Rough figures, taken from calculations and perturbed at random

We ran approximate HSE06 hybrid DFT on a nitrogen–vacancy defect pair (N_{O}–V_{O}) in zircon (ZrSiO₄) (remark: N_O–v_O(+4) may not be converged) and found that its association energy ((N_{O}–V_{O}) (q = +4) from N_{O} (q = +2) + V_{O} (q = +2), energy cost of separating the pair) is -0.87 eV.
When a bismuth–oxygen defect pair (Bi_{Ge}–Oᵢ) in alpha-germanium is calculated with approximate HSE06 hybrid DFT, the association energy (neutral defects, energy cost of separating the pair) is 0.11 eV.
When interstitial copper diffusion in wurtzite gallium nitride (+1 charge state) is calculated with approximate r2SCAN meta-GGA, the E_mig within the (0 0 1) plane is 0.73 eV.
We ran approximate HSE06 hybrid DFT on a lutetium–fluorine defect pair (Lu_{Hf}–Fᵢ) in monoclinic hafnium oxide (space group P2₁/c, No. 14) (remark: Lu_Hf–F_i can rearrange into a lower defect; F_i can rearrange into a lower defect) and found that its association energy ((Lu_{Hf}–Fᵢ) (q = -2) from Lu_{Hf} (q = -1) + Fᵢ (q = -1), energy cost of separating the pair) is 0.2 eV.
We ran approximate r2SCAN meta-GGA on vacancy-assisted diffusion of substitutional nitrogen on phosphorus sites in zincblende indium phosphide (-1 charge state) and found that its migration barrier for 3D percolation is 1.65 eV.
We ran approximate HSE06 hybrid DFT on an aluminum–gallium defect pair (Al_{Zr}–Ga_{Zr}) in monoclinic zirconia (space group P2₁/c, No. 14) (remark: the host may rearrange around Al_Zr–Ga_Zr(+2); the host may rearrange around Al_Zr–Ga_Zr(+1)) and found that its transition level ε(+2/+1) measured from the VBM is 0.4 eV.
We ran approximate HSE06 hybrid DFT on a tin–potassium defect pair (Sn_{Si}–Kᵢ) in alpha-quartz silica (space group P3₂21, No. 154) and found that its association energy (Fermi energy at the valence band edge, energy cost of separating the pair) is 0.45 eV.
We ran approximate HSE06 hybrid DFT on a gallium–hydrogen defect pair (Ga_{Cd}–Hᵢ) in sphalerite-type cadmium telluride and found that its association energy ((Ga_{Cd}–Hᵢ) (q = 0) from Ga_{Cd} (q = +1) + Hᵢ (q = -1), energy cost of separating the pair) is 1.17 eV.
When a hydrogen–hydrogen defect pair (Hᵢ–Hᵢ) in diamond (carbon) is calculated with approximate HSE06 hybrid DFT, the association energy ((Hᵢ–Hᵢ) (q = 0) from Hᵢ (q = 0) + Hᵢ (q = 0), energy cost of separating the pair) is 2.48 eV.
When Cl on C's site next to Si on C's site in 4H-SiC (space group P63mc) is calculated with approximate HSE06 hybrid DFT, the transition level ε(+2/+1) measured from the VBM is 1.78 eV.
We ran approximate HSE06 hybrid DFT on a carbon–fluorine defect pair (C_{O}–Fᵢ) in bixbyite indium oxide (space group Ia3̄, No. 206) (remark: C_O–F_i(+2) can rearrange into a lower defect; at or just beyond a band edge in HSE06) and found that its transition level ε(+2/0) measured down from the CBM is -0.45 eV.
We ran approximate r2SCAN meta-GGA on Ru migration by the interstitial mechanism in BN (space group P63/mmc) (hexagonal, charge +1, unpaired electrons: 1) (remark: If the spin changes on the way, to 3 unpaired electrons, the barrier in r2SCAN could be as low as 1.15 eV; If the spin changes on the way, to 3 unpaired electrons, the barrier in HSE06 could be as low as 1.23 eV) and found that its E_mig within the (0 0 1) plane is 1.49 eV.
We ran approximate HSE06 hybrid DFT on Ti on Si's site in beta-Si3N4 (space group P63/m) and found that its transition level ε(-1/-2) measured from the VBM is 5.88 eV.
We ran approximate HSE06 hybrid DFT on a silicon–vacancy defect pair (Si_{Hf}–V_{Hf}) in ordered Hf₀.₅Zr₀.₅O₂ (space group Pc, No. 7) (ordered alloy) (remark: the host may rearrange around Si_Hf–v_Hf(0); v_Hf(0) can rearrange into a lower defect; the host may rearrange around v_Hf(0); v_Hf can rearrange into a lower defect) and found that its association energy ((Si_{Hf}–V_{Hf}) (q = 0) from Si_{Hf} (q = 0) + V_{Hf} (q = 0), energy cost of separating the pair) is 1.63 eV.
When vacancy-assisted diffusion of substitutional carbon on oxygen sites in corundum alumina (neutral) is calculated with approximate r2SCAN meta-GGA, the migration barrier for 3D percolation is 2.68 eV.
We ran approximate HSE06 hybrid DFT on Ge on Al's site next to O on N's site in wurtzite AlN (space group P63mc) and found that its association energy ((Ge_{Al}–O_{N}) (q = 0) from Ge_{Al} (q = -1) + O_{N} (q = +1), energy cost of separating the pair) is 2.21 eV.
When a boron–silicon defect pair (B_{Si}–Si_{Hf}) in hafnon (hafnium silicate) is calculated with approximate HSE06 hybrid DFT, the transition level ε(0/-1) measured down from the CBM is 5.61 eV.
When interstitial lanthanum diffusion in α-quartz germanium dioxide (+3 charge state) is calculated with approximate r2SCAN meta-GGA, the migration barrier height along [0 0 1] is 0.44 eV.
When a nitrogen–vacancy defect pair (N_{O}–V_{Ga}) in beta-gallium oxide is calculated with approximate HSE06 hybrid DFT (remark: N_O–v_Ga can rearrange into a lower defect; v_Ga(+1) can rearrange into a lower defect; the host may rearrange around v_Ga(+1); v_Ga can rearrange into a lower defect), the association energy ((N_{O}–V_{Ga}) (q = +4) from N_{O} (q = +3) + V_{Ga} (q = +1), energy cost of separating the pair) is 6.57 eV.
When a gallium–silicon defect pair (Ga_{As}–Si_{As}) in ZB gallium arsenide is calculated with approximate HSE06 hybrid DFT, the association energy ((Ga_{As}–Si_{As}) (q = 0) from Ga_{As} (q = +1) + Si_{As} (q = -1), energy cost of separating the pair) is 0.37 eV.
We ran approximate HSE06 hybrid DFT on Sb on Si's site next to interstitial F in zinc-blende SiGe (space group F-43m) (an ordered alloy) (remark: F_i can rearrange into a lower defect) and found that its association energy (neutral defects, energy cost of separating the pair) is 1.15 eV.
When a fluorine–magnesium defect pair (F_{O}–Mg_{Al}) in rhombohedral lanthanum aluminate is calculated with approximate HSE06 hybrid DFT, the association energy (Fermi energy at the conduction band edge, energy cost of separating the pair) is 0.53 eV.
When C on As's site next to a vacancy of As in zinc-blende AlAs (space group F-43m) is calculated with approximate HSE06 hybrid DFT, the association energy (neutral defects, energy cost of separating the pair) is 1.87 eV.
We ran approximate HSE06 hybrid DFT on vacancy-assisted diffusion of substitutional calcium on gallium sites in zincblende gallium phosphide (-4 charge state) (remark: The guest and the vacancy have formal charges of one sign, so they may repel, and be kept together only by the definition; The r2SCAN search in 216 sites also met a path whose top is at only about 1.9 eV) and found that its migration barrier for 3D percolation is 2.26 eV.